Rough figures, taken from calculations and perturbed at random.

Approximate r2SCAN+rVV10 with HSE06 band edges puts the barrier height for holes going from the bottom layer to the top layer for PtSeTe on HfSeS (remark: unreliable, as it has next to no gap; this method failed a lab check: barrier for holes) at -1.18 eV.
For a BiOBr/WSi₂N₄ heterobilayer (remark: this method failed a lab check: barrier for holes), we find the approximate r2SCAN+rVV10 with HSE06 band edges barrier height for holes going from the bottom layer to the top layer to be about 3.21 eV.
Q: What is the approximate r2SCAN+rVV10 with HSE06 band edges barrier height for holes going from the bottom layer to the top layer for BiOCl on LaOCl (remark: this method failed a lab check: barrier for holes)? A: about -0.1 eV.
We consider a ScOBr/In2Se3-tet heterobilayer (remark: this method failed a lab check: barrier for holes), for which the approximate r2SCAN+rVV10 with HSE06 band edges barrier height for holes going from the bottom layer to the top layer is about 2.60 eV.
Next is a ZrS₃/phosphorene heterobilayer (remark: this method failed a lab check: barrier for holes), where approximate r2SCAN+rVV10 with HSE06 band edges puts the barrier height for holes going from the bottom layer to the top layer at 1.19 eV.
Result for a MoSeS/In2Se3-oct heterobilayer (remark: this method failed a lab check: barrier for holes), approximate r2SCAN+rVV10 with HSE06 band edges level, barrier height for holes going from the bottom layer to the top layer: about -0.67 eV.
Here the barrier height for holes going from the bottom layer to the top layer for BN on GeI2 (remark: this method failed a lab check: barrier for holes) is given by approximate r2SCAN+rVV10 with HSE06 band edges as 0.58 eV.
At the approximate r2SCAN+rVV10 with HSE06 band edges level, the barrier height for holes going from the bottom layer to the top layer for a HfSe₃/PtTe₂ heterobilayer (remark: unreliable, as it has next to no gap; this method failed a lab check: barrier for holes) is 0.85 eV.
Entry for a ZrNI/In2Se3-up heterobilayer (remark: unreliable, as it has next to no gap; this method failed a lab check: barrier for holes): approximate r2SCAN+rVV10 with HSE06 band edges barrier height for holes going from the bottom layer to the top layer = about -0.9 eV.
System: a HfSe₃/BiITe heterobilayer (remark: this method failed a lab check: barrier for holes); functional: approximate r2SCAN+rVV10 with HSE06 band edges; barrier height for holes going from the bottom layer to the top layer: -0.1 eV.
